{"compound": "TiAu3", "space_group": "C2", "system": "(110) surface", "method": "ML-r²SCAN", "specific surface energy [J m⁻²]": 1.32}